All results below come from a machine-learned surrogate that estimates what the named method would give; none is a calculation or measurement. Some random noise has been added.

ML-predicted HSE06 puts the binding energy for a single H interstitial immediately neighbouring the Sb_O substitutional defect in CeO2 (remark: all defects neutral) at 1.38 eV.
The ML-predicted r2SCAN result for the dopant segregation energy (best interface site relative to the semiconductor interior, negative if the interface is preferred) of P on the Si sublattice placed at the Ir2Si (Co2Si type)-on-Si(110) interface (remark: an idealized interface) is -0.7 eV.
Q: What is the ML-predicted r2SCAN relaxed work of adhesion for Nb(110)/CrB-type NbB(111) with 8.9 atoms of O per square nanometre between film and substrate (remark: not checked against measurements)? A: 1.7 J/m².
What does ML-predicted HSE06 give for the defect-defect binding energy of a pair of adjacent defects in monolayer MoTe2 comprising an added Zr atom on top of the layer and Si on the Te sublattice (remark: all defects neutral)? 0.20 eV.
We report the ML-predicted HSE06 pair stabilization energy (energy saved by combining two neutral defects into a neutral complex) for the nearest-neighbour configuration of a single Cu interstitial and Bi occupying one O site in anatase TiO2 as 1.9 eV.
The ML-predicted r2SCAN prediction for the relaxed film-substrate work of separation of a film of Mo(110) on Mo-ended cubic perovskite-type SrMoO3(001) with 4.8e14 atoms/cm² of Si at the interface (remark: not checked against measurements) is 1.53 J/m2.
Here the work of separation after relaxation for TiC(110) (rock salt structure) coated with Ba(110), with S at a coverage of 1.33 ML at the boundary (remark: this method has passed no lab check, and failed one on pairs that react) is given by ML-predicted r2SCAN+rVV10 as 0.8 J/m2.
Going by ML-predicted HSE06, the pair dissociation energy (energy needed to split the neutral pair into isolated neutral defects) for one Fe atom in place of a host Ce atom next to Mn at an interstitial site in fluorite CeO2 should be 4.3 eV.
The ML-predicted HSE06 value of the complex binding energy (sum of the two neutral formation energies minus that of the neutral pair) for substitutional Cd on the Ge site adjacent to Ag on the Ge sublattice in germanium is about 0.8 eV.
Modelling a pair of adjacent defects in Al2O3 (R-3c) comprising Sc at an interstitial site and one Co atom in an interstitial position with ML-predicted HSE06, one finds that the pair stabilization energy (energy saved by combining two neutral defects into a neutral complex) is 1.69 eV.
In this work, the neutral-state binding energy for a defect pair in bixbyite Sc2O3 with one Ti atom in place of a host Sc atom next to one P atom in place of a host O atom at the ML-predicted HSE06 level is 2.82 eV.
Q: What is the ML-predicted r2SCAN segregation energy (dopant energy at the best interface site minus that inside the semiconductor) for the N_Si substitutional defect where La5Si3 (relaxed from COD 1531377) meets SiGe(001) (remark: an idealized interface)? A: -3.91 eV.
For one vanadium atom in an interstitial position added to a vacancy with four Ga on neighbouring lattice sites in Si (remark: all defects neutral), we find the ML-predicted HSE06 stepwise interstitial binding energy to be 1.79 eV.
We consider an interface between WGe2 (MoSi2 type) and Si(111) containing Fe at an interstitial site (remark: an idealized interface), for which the ML-predicted r2SCAN segregation energy per dopant atom is about -1.57 eV.
